Estimates for ideal, clean interfaces

With ML-r²SCAN+rVV10, we obtain for C2/m BiS2(10-1) on P-62m SrAs(10-10) a work of separation of 1.2 J m-2.
With ML-r²SCAN+rVV10, we obtain for hexagonal V2AlC (0001) covered by cubic Laves phase NdMg2 (111) a work of separation of 3 J m-2.